Rough figures, taken from calculations and perturbed at random

At the approximate r²SCAN level, C(i) diffusion in hafnium dioxide [Pca21] (polar orthorhombic, q=+4) shows a migration barrier along [0 0 1] of 0.83 eV.
At the approximate HSE level, the Si-vacancy pair (Si(Al)–V(Al)) in wurtzite aluminium nitride [P63mc] shows a (2+/+) CTL above the VBM of 0.61 eV.
According to approximate r²SCAN, P migration by the interstitial mechanism in Ga2O3 [C2/m] (β-phase, charge +3) has a migration barrier along [0 1 0] of 1.97 eV.
At the approximate HSE level, Cl migration by the interstitial mechanism in LiTaO3 [R3c] (rhombohedral, charge -1) (remark: In r2SCAN another form that isn't compact lies up to 0.3 eV below the one that the barrier counts from) shows a barrier to long-range migration in three dimensions of 1.46 eV.
According to approximate HSE, the Al-Cl pair (Al(Zn)–Cl(O)) in wurtzite zinc(II) oxide [P63mc] has a pairing energy (neutral defects, energy cost of separating the pair) of -1.15 eV.
At the approximate HSE level, the Ti-H pair (Ti(Mg)–H(i)) in rocksalt magnesia shows a pairing energy (Ti(Mg)^{×} + H(i)^{•} ⇌ (Ti(Mg)–H(i))^{•}, energy cost of separating the pair) of 0.16 eV.
According to approximate HSE, the N-F pair (N(O)–F(i)) in monoclinic zirconium oxide (remark: N_O–F_i(+6) can rearrange into a lower defect; the host may rearrange around N_O–F_i(+6); N_O–F_i(+6) may not be converged; N_O–F_i can rearrange into a lower defect; F_i(+1) can rearrange into a lower defect; F_i can rearrange into a lower defect) has a pairing energy (N(O)^{•••••} + F(i)^{•} ⇌ (N(O)–F(i))^{••••••}, energy cost of separating the pair) of 1.73 eV.
At the approximate HSE level, Al on Zn's site next to Cl on Te's site in ZnTe [F-43m] (remark: the host may rearrange around Al_Zn–Cl_Te(0); Al_Zn–Cl_Te can rearrange into a lower defect; the host may rearrange around Cl_Te(-1)) shows a pairing energy (Al(Zn)^{•} + Cl(Te)′ ⇌ (Al(Zn)–Cl(Te))^{×}, energy cost of separating the pair) of 0.98 eV.
According to approximate HSE, the P-C pair (P(Si)–C(i)) in 4H-carborundum [P63mc] has a (3+/2+) CTL above the VBM of 0.04 eV.
At the approximate HSE level, the C-Ga pair (C(O)–Ga(Hf)) in ordered Hf0.5Zr0.5O2 [Pc] (ordered alloy phase) shows a (3+/+) CTL above the VBM of 3.1 eV.
At the approximate HSE level, the N-vacancy pair (N(P)–V(In)) in cubic indium(III) phosphide [F-43m] (remark: N_P–v_In(+3) can rearrange into a lower defect; the host may rearrange around N_P–v_In(+3); N_P–v_In can rearrange into a lower defect; v_In(0) can rearrange into a lower defect; the host may rearrange around v_In(0); v_In can rearrange into a lower defect) shows a pairing energy (Fermi level at the valence band maximum, energy cost of separating the pair) of 2.14 eV.
At the approximate HSE level, Be on B's site next to N on B's site in h-BN [P63/mmc] shows a pairing energy (Be(B)^{×} + N(B)^{•} ⇌ (Be(B)–N(B))^{•}, energy cost of separating the pair) of 2.45 eV.
According to approximate HSE, Ge(i) diffusion in tungsten(IV) selenide [P63/mmc] (bulk 2H, q=+2) (remark: r2SCAN's barrier changed by -0.14 eV from the smaller supercell to the larger, so it may not be converged in the cell's size) has an energy barrier for migration within the (0 0 1) plane of 0.96 eV.
According to approximate HSE, N on O's site next to Zn on Al's site in alpha-Al2O3 [R-3c] has a (0/−) CTL below the CBM of 5.78 eV.
According to approximate HSE, the Mn-Sc pair (Mn(Ga)–Sc(Ga)) in α-gallium(III) nitride has a pairing energy (Mn(Ga)^{•} + Sc(Ga)^{×} ⇌ (Mn(Ga)–Sc(Ga))^{•}, energy cost of separating the pair) of -0.1 eV.
At the approximate r²SCAN level, Ga migration by the interstitial mechanism in MoS2 [P63/mmc] (bulk 2H, charge +1) (remark: r2SCAN's barrier changed by -0.12 eV from the smaller supercell to the larger, so it may not be converged in the cell's size) shows an energy barrier for migration within the (0 0 1) plane of 1.2 eV.
At the approximate HSE level, the F-O pair (F(O)–O(i)) in hexagonal lanthanum(III) oxide (remark: the host may rearrange around F_O–O_i(-3)) shows a pairing energy (F(O)′ + O(i)′′ ⇌ (F(O)–O(i))′′′, energy cost of separating the pair) of 1.05 eV.
At the approximate HSE level, Pt on Si's site next to interstitial F in diamond cubic Si [Fd-3m] shows a pairing energy (Pt(Si)^{×} + F(i)^{•} ⇌ (Pt(Si)–F(i))^{•}, energy cost of separating the pair) of 0.64 eV.
At the approximate HSE level, B on Si's site next to a vacancy of O in HfSiO4 [I41/amd] shows a pairing energy (B(Si)^{×} + V(O)^{••} ⇌ (B(Si)–V(O))^{••}, energy cost of separating the pair) of 1.57 eV.
At the approximate HSE level, the Mo-N pair (Mo(In)–N(O)) in bixbyite indium sesquioxide [Ia-3] (remark: the host may rearrange around Mo_In–N_O(+4)) shows a (4+/2+) CTL above the VBM of 0.2 eV.
According to approximate r²SCAN, Ga migration by the interstitial mechanism in GeO2 [P3121] (α-quartz, charge +1) (remark: The lowest form's or the saddle's largest moves, in the smaller cell and then in HSE06, add up to over 0.8 Å, so HSE06's value is less sure) has a migration barrier along [0 0 1] of 1.62 eV.
At the approximate HSE level, the Be-Se pair (Be(Ga)–Se(As)) in zincblende gallium(III) arsenide [F-43m] shows a pairing energy (neutral defects, energy cost of separating the pair) of 2.05 eV.
According to approximate HSE, the C-Ti pair (C(N)–Ti(Si)) in beta-trisilicon tetranitride has a (+/0) CTL above the VBM of 1.38 eV.
At the approximate r²SCAN level, Hf migration by the interstitial mechanism in Sc2O3 [Ia-3] (bixbyite, charge +4) (remark: In r2SCAN another form that isn't compact lies up to 0.1 eV below the one that the barrier counts from) shows a barrier to long-range migration in three dimensions of 2.77 eV.